Machine-learning estimates, not calculations

interface between RuAl(110) and PtSi(111) (MnP type) by ML-predicted r2SCAN+rVV10 (remark: this method has passed no lab check, and failed one on pairs that react) => W_sep 3.62 J/m²